Estimates for ideal, clean interfaces

compound	method	remark	W_sep [J/m2]
tetragonal Hf3Si2(110) on hexagonal LiPd(0001)	ML-r2SCAN+rVV10	-	4.32
CrB-type nickel monoboride (111) on wurtzite-stannite Cu2MgSiS4(010)	ML-r2SCAN+rVV10	this method failed a lab check: work of separation	0.92
B3 beryllium telluride (100) on orthorhombic osmium diphosphide (101)	ML-r2SCAN+rVV10	-	1.67
beryllium aluminate (100)/yttrium(0001) interface	ML-r2SCAN+rVV10	this method failed a lab check: a work of adhesion's change between two substrates	2.48